| Compound | Symmetry | Method | Estimated bandgap [eV] |
|---|---|---|---|
| Ti₂Mn₃Ga₂Cu₅Ni₉ | R3̄m | ML-r2SCAN meta-GGA | 0.00 |
| NaSc4Se5 | Immm | ML-r2SCAN meta-GGA | 0.00 |
| In₁₄GaSn₄Ru₇Rh₇ | Pm | ML-r2SCAN meta-GGA | 0.00 |
| MgNbB₂ | Imm2 | ML-r2SCAN meta-GGA | 0.00 |
| Ti₄NbNi₅Sn₅ | R3m | ML-r2SCAN meta-GGA | 0.00 |
| Na2LiF5 | P21/c | ML-r2SCAN meta-GGA | 2.75 |
| PtGe₂ | Fd3̄m | ML-r2SCAN meta-GGA | 0.00 |
| Y2MoVGa2C | Cm | ML-r2SCAN meta-GGA | 0.00 |